As a reference point, LuRe2 has an ML-estimated elastic constant C44 of 99 GPa.